Hf12Pd2Se3S in F-43m was studied in ML-r2SCAN meta-GGA, where its plasma energy ħω_p equals 1.82 eV. rhombohedral Na4MgSc3 in R-3m was studied in ML-r2SCAN, from the Fermi surface, where its ⟨ω_p⟩ equals 2.67 eV.